This document contains no calculations or measurements, only machine-learned estimates of what each named method would give. Some random noise has been added.

The defect-pair binding energy (all species neutral, positive for attraction) obtained with ML-estimated HSE06 for As occupying one N site directly beside substitutional Bi on the Ga site in wurtzite GaN is 0.6 eV.
Density functional theory with ML-estimated HSE06 puts the binding energy (drop in energy from two distant neutral defects to one neutral pair) for the 1NN complex of the Hf-on-Y substitution with Bi on the O sublattice in bixbyite Y2O3 at 2.3 eV.
Within the ML-estimated r2SCAN approximation, the relaxed separation work for Sr(001) in contact with Ti-ended aluminium diboride-type TiB2(0001) across an interface containing 5.4 atoms of N per square nanometre (remark: not checked against measurements) takes the value 1.8 J/m².
For the incremental interstitial binding energy for one Ti atom in an interstitial position bound to a dopant-vacancy complex of composition P4V in germanium (remark: all defects neutral), the ML-estimated HSE06 value is 3.2 eV.
For the In_Si substitutional defect at the interface that Si(111) forms with Ca (remark: an idealized interface), ML-estimated r2SCAN gives the segregation energy (best interface site versus semiconductor bulk, negative values favour pile-up) as -0.87 eV.
The value we adopt for the ML-estimated HSE06 pair binding strength (energy by which the neutral pair lies below its separate neutral constituents) of Li at a site normally held by Si directly beside one H atom in place of a host Ge atom in SiGe, ordered as zinc blende (the real alloy is random) is 1.49 eV.
As for the nearest-neighbour pair of the V_In defect and Li occupying one In site in In2O3 (Ia-3), the neutral-pair binding energy with ML-estimated HSE06 comes out at about 1.0 eV.
Applied to an interface between ZrH (relaxed from COD 1540981) and Si(110) containing the H_i defect (remark: an idealized interface), ML-estimated r2SCAN gives the dopant segregation energy (best interface site relative to the semiconductor interior, negative if the interface is preferred) as -1.4 eV.
The ML-estimated r2SCAN+rVV10 result for the relaxed separation work (lower of the values for leaving the impurity on the film or on the substrate) of Mo(110) deposited over C at a coverage of 0.36 ML on fluorite-type CaF2(111) (remark: this method failed a lab check: a work of adhesion's change between two substrates) is 0.49 J/m².
For the Pb(001)/ζ-Fe2N-type Mo2C(111) boundary decorated with B at 4.8 atoms per nm² (remark: not checked against measurements), we find the ML-estimated r2SCAN interfacial work of separation (both surfaces relaxed, impurity retained by the one that binds it more strongly) to be 1.5 J/m².
Estimated neutral-state binding energy for SiGe (F-43m) containing Sc at an interstitial site and Pd at a site normally held by Ge as nearest neighbours (ML-estimated HSE06): 2.0 eV.
Within the ML-estimated HSE06 approximation, the pair binding energy (energy of the isolated neutral defects minus that of the neutral pair) for interstitial Mo and a substitutional Ca atom side by side in silicon takes the value about 2.6 eV.
Method: ML-estimated r2SCAN; property: segregation energy (final minus initial energy as the dopant leaves the semiconductor interior for the best interface site); structure: a single Pt interstitial at the interface that Ge(111) forms with W (remark: an idealized interface); value: -2.2 eV.
Next is a single P atom replacing Ge in the interfacial region of Hf3Si2/Ge(111) (remark: an idealized interface), where ML-estimated r2SCAN puts the interfacial dopant segregation energy at -2.02 eV.
In the ML-estimated HSE06 description of a defect pair in silicon with a single Cu interstitial next to substitutional Cd on the Si site, the binding energy (energy released when two neutral defects form a neutral pair) is about 1.1 eV.
